Estimates, from a fitted model

Columns: ML-estimated band gap [eV]; ML-estimated thermal conductivity [W/m·K]; ML-estimated heat of formation [eV/atom]
Ho0.9Er0.1N: 1.74 5.1 -1.95
AsIO: 2.54 2.01 -0.77
AgEu2I7: 1.79 0.57 -1.25
ScGaS3: 2.57 3.30 -1.56
Cd0.04In0.93Te0.07As0.96: 0.57 6.0 -0.28
Ag3Ta3Si2O13: 3.76 1.30 -2.47
Cs2ZnBi1.8Sb0.2Se5: 1.32 0.336 -0.80
BaNbS2N: 1.19 1.43 -1.58
Nb0.23Bi0.77Se2: 0.62 0.74 -0.42
Eu3As4O9: 2.12 2.56 -2.29
BaAgBiSe3: 0.98 0.397 -0.96
Zn9Ni2P6S26: 2.49 1.95 -0.63
BaGa2Te0.05Ge0.95S6: 3.28 0.88 -1.17
RbBiTe2: 0.58 0.68 -0.61
Ga1.89Sn0.11O3: 4.91 7.1 -2.22
MnErSCl2 (Cmcm): 2.60 1.69 -1.94
Na2Gd2Sb2O9: 4.07 2.81 -2.55
Cs2Li3SmTe4: 2.35 0.73 -1.37
Mg6TiCr2Ag2S12: 1.56 1.17 -1.25
ordered AgSnTe0.5Se1.5: 0.58 0.436 -0.30
Li9Si2P7O26: 8.08 2.09 -2.71
NiSnMoO6: 2.19 4.53 -1.77
BaCd2S3 (Cmc21): 2.79 1.37 -1.32
CsGdCdS3: 3.51 0.99 -1.67